Surrogate-model predictions for real and hypothetical materials (not simulated directly):

ML-HSE06 with spin–orbit coupling gives the interface of InₓAl₁₋ₓP (x = 0.25) with GaP (substrate: AlAs₀.₉₃₇₅P₀.₀₆₂₅(001)) (remark: this method failed a lab check) a conduction band lineup (GaP measured from In₀.₂₅Al₀.₇₅P) of 0.08 eV.
ML-r2SCAN+rVV10 with HSE06 band edges predicts that ZnGa₂Se₄(100) (I4̄) with a Cd(0001) (P6₃/mmc) overlayer (remark: this method failed a lab check) has a barrier height Φ_Bn of 0.78 eV.
ML-r2SCAN+rVV10 predicts that InPS₄(100) (I4̄)/AlAs(100) (F4̄3m), fit 2 (remark: this method failed a lab check) has a work of interfacial separation of 1.27 J/m².
ML-r2SCAN+rVV10 gives Au₃Ga₂Te₄ in No. 15 a ΔE_f of -0.16 eV per atom.
ML-DD-RSH-CAM gives In on Cd's site in Cu2CdSiSe2S2 in C2 (remark: further charges may be stable) a (0/+) CTL above the VBM of 2.00 eV.
ML-DFT (r2SCAN) predicts that Be₂TaN₃ in No. 9 has a conduction-band effective mass of 0.62 m_0.
ML-DFT (r2SCAN) predicts that amorphous B57N43 at 3.190 g/cm³ (remark: a learned potential made the glass) has a static dielectric constant ε_0 of 10.1.
ML-DFT (r2SCAN) gives Ti₂IrPt₅ in No. 55 a predicted band gap of 0.00 eV.
ML-DFT (r2SCAN) predicts that Mg at infinite dilution in W in No. 223 has a solution energy relative to the elemental solute of 1.41 eV.
ML-DFT (r2SCAN) gives SrAu2Ga in Pmmn a shear modulus of 19.4 GPa.
ML-r2SCAN+rVV10 gives amorphous Ga74Si26 oxide (remark: a learned potential made the glass) a Young's modulus E of 91 GPa.
ML-r2SCAN+rVV10 with HSE06 band edges gives the RuO₂(110)–monolayer SnS interface (remark: this method failed a lab check) a barrier height Φ_Bn of 1.25 eV.